According to ML-B3LYP, Na3Sr5GeP3O15 in P-3m1, No. 164 has a static relative permittivity of 14.1. At the ML-r²SCAN level, Zr3SiO8 in P-43m, No. 215 shows a static relative permittivity of 19.5. At the ML-r2SCAN+U and HSE06 level, BV(P2O7)2 in P1, No. 1 shows a static relative permittivity of 9.1. At the ML-r²SCAN level, SrGe2O5 in P-1, No. 2 shows a static relative permittivity of 11.4. At the ML-r2SCAN and HSE06 level, Li8Ga2Bi2As2O15 in P21/c, No. 14 shows a static relative permittivity of 17.6. At the ML-r2SCAN and r2SCAN+rVV10 level, Cs2MgCdSe3 in P-1 shows a static relative permittivity of 8.6. At the ML-r2SCAN+U and HSE06 level, aluminum thallium copper fluoride (AlTl2Cu3F15) in I-4, No. 82 shows a static relative permittivity of 8.3. According to ML-r²SCAN, Lu3SbO3 in C2/m, No. 12 has a static relative permittivity of 26.8.